Estimated by a model fitted to DFT

estimated r2SCAN+rVV10 gives ThTe(110) [Pm$\bar{3}$m] covered by Ni$_2$In$_3$(01$\bar{1}$1) [P$\bar{3}$m1] an ideal work of separation (W$_{sep}$) of 1.74 J/m^2.

estimated r2SCAN+rVV10 predicts that PtSn(10$\bar{1}$0) [P6$_3$/mmc] covered by Pt$_2$Ge(10$\bar{1}$0) [P$\bar{6}$2m] has an ideal work of separation (W$_{sep}$) of 2.37 J/m^2.

estimated r2SCAN+rVV10 predicts that WSi$_2$(110) [I4/mmm] covered by TaRu(111) [P4/mmm] has an ideal work of separation (W$_{sep}$) of 5.19 J/m^2.

estimated r2SCAN+rVV10 gives P4/mbm Nb3B2(110) on C2/m CuAl(11-2) an ideal work of separation (W$_{sep}$) of 3.97 J/m^2.

estimated r2SCAN+rVV10 gives YIr$_2$(100) [Fd$\bar{3}$m] covered by Zr$_3$Ge(100) [P4$_2$/n] an ideal work of separation (W$_{sep}$) of 4.36 J/m^2.

estimated r2SCAN+rVV10 predicts that Mg$_2$Si(111) [Fm$\bar{3}$m] covered by GeO$_2$(101) [P4$_2$/mnm] has an ideal work of separation (W$_{sep}$) of 1.74 J/m^2.

estimated r2SCAN+rVV10 predicts that Pm-3n Nb3Ge(111) on P63/mmc K3Bi(10-10) (remark: this method failed a lab check: work of separation) has an ideal work of separation (W$_{sep}$) of 0.94 J/m^2.

estimated r2SCAN+rVV10 gives NaHoS$_2$(10$\bar{1}$4) [R$\bar{3}$m] covered by NaCl(100) [Fm$\bar{3}$m] an ideal work of separation (W$_{sep}$) of 0.74 J/m^2.

estimated r2SCAN+rVV10 gives InGaO$_3$(11$\bar{2}$0) [P6$_3$/mmc] covered by FeSe$_2$(101) [Pnnm] an ideal work of separation (W$_{sep}$) of 0.86 J/m^2.

estimated r2SCAN+rVV10 gives Fe(110) [Im$\bar{3}$m] covered by SrTl(110) [Pm$\bar{3}$m] an ideal work of separation (W$_{sep}$) of 2.39 J/m^2.

estimated r2SCAN+rVV10 predicts that P-3m1 Nd2O2Se(01-11) on Pna21 MgSiN2(100) has an ideal work of separation (W$_{sep}$) of 1.5 J/m^2.

estimated r2SCAN+rVV10 gives GeO$_2$(101) [P4$_2$/mnm] covered by ZnSe(110) [F$\bar{4}$3m] an ideal work of separation (W$_{sep}$) of 0.36 J/m^2.

estimated r2SCAN+rVV10 gives PdCoO$_2$(01$\bar{1}$2) [R$\bar{3}$m] covered by Ir$_2$P(111) [Fm$\bar{3}$m] an ideal work of separation (W$_{sep}$) of 2.16 J/m^2.

estimated r2SCAN+rVV10 gives PtAs$_2$(110) [Pa$\bar{3}$] covered by PdCoO$_2$(01$\bar{1}$2) [R$\bar{3}$m] (remark: this method failed a lab check: work of separation) an ideal work of separation (W$_{sep}$) of 1.58 J/m^2.

estimated r2SCAN+rVV10 gives CaSnO$_3$(001) [Pnma] covered by ZrOS(110) [P2$_1$3] an ideal work of separation (W$_{sep}$) of 1.74 J/m^2.

estimated r2SCAN+rVV10 predicts that La(001) bonded to Li$_3$PO$_4$(010) (remark: this method failed a lab check: a work of adhesion's change between two substrates) has a separation work of 0.6 J/m^2.

estimated r2SCAN+rVV10 predicts that Fd-3m LaMg2(111) on Pm-3n W(111) has an ideal work of separation (W$_{sep}$) of 3.46 J/m^2.

estimated r2SCAN+rVV10 predicts that HgPo(110) [Fm$\bar{3}$m] covered by LaMg$_2$(111) [Fd$\bar{3}$m] has an ideal work of separation (W$_{sep}$) of 2.42 J/m^2.

estimated r2SCAN+rVV10 gives LuMg(100) [Pm$\bar{3}$m] covered by NbN(10$\bar{1}$0) [P$\bar{6}$m2] an ideal work of separation (W$_{sep}$) of 3.38 J/m^2.

estimated r2SCAN+rVV10 predicts that P63/mmc AlTi4N3(0001) on P-3m1 CaMg2As2(0001) (remark: this method failed a lab check: work of separation) has an ideal work of separation (W$_{sep}$) of 1.92 J/m^2.

estimated r2SCAN+rVV10 gives P6/mmm AlB2(0001) on R-3c Ga2O3(01-12) (remark: this method failed a lab check: work of separation) an ideal work of separation (W$_{sep}$) of 2.31 J/m^2.

estimated r2SCAN+rVV10 gives Si$_2$N$_2$O(110) [Cmc2$_1$] covered by LiZnN(110) [F$\bar{4}$3m] an ideal work of separation (W$_{sep}$) of 2.46 J/m^2.

estimated r2SCAN+rVV10 predicts that SrCuAs(10$\bar{1}$0) [P6$_3$/mmc] covered by BaSnO$_3$(100) [Pm$\bar{3}$m] has an ideal work of separation (W$_{sep}$) of 1.61 J/m^2.

estimated r2SCAN+rVV10 gives ThRh$_3$(111) [Pm$\bar{3}$m] covered by Ta$_5$Ge$_3$(110) [I4/mcm] an ideal work of separation (W$_{sep}$) of 4.38 J/m^2.

estimated r2SCAN+rVV10 predicts that Fm-3m Co2MnSn(100) on Cmcm NiB(010) has an ideal work of separation (W$_{sep}$) of 4.66 J/m^2.

estimated r2SCAN+rVV10 predicts that TiN(100) [Fm$\bar{3}$m] covered by Cu(100) [Fm$\bar{3}$m] has an ideal work of separation (W$_{sep}$) of 1.76 J/m^2.

estimated r2SCAN+rVV10 predicts that PrOBr(001) [P4/nmm] covered by Nb$_3$Ge(100) [Pm$\bar{3}$n] (remark: this method failed a lab check: work of separation) has an ideal work of separation (W$_{sep}$) of 0.58 J/m^2.

estimated r2SCAN+rVV10 predicts that CuTe(001) [Pmmn] covered by CoGe(001) [C2/m] has an ideal work of separation (W$_{sep}$) of 1.26 J/m^2.

estimated r2SCAN+rVV10 predicts that NiO(100) [Fm$\bar{3}$m] covered by W(110) [Im$\bar{3}$m] (remark: this method failed a lab check: work of separation) has an ideal work of separation (W$_{sep}$) of 1.33 J/m^2.

estimated r2SCAN+rVV10 predicts that NbIr$_3$(100) [Pm$\bar{3}$m] covered by LaCuO$_3$(01$\bar{1}$2) [R$\bar{3}$c] has an ideal work of separation (W$_{sep}$) of 5.72 J/m^2.

estimated r2SCAN+rVV10 gives a P4_2/mnm MoO2(001)/P4/mmm K2PtCl4(001) stack (remark: this method failed a lab check: work of separation) an ideal work of separation (W$_{sep}$) of 0.42 J/m^2.

estimated r2SCAN+rVV10 predicts that Ta$_3$AlC$_2$(0001) [P6$_3$/mmc] covered by ZrN(100) [Fm$\bar{3}$m] has an ideal work of separation (W$_{sep}$) of 2.76 J/m^2.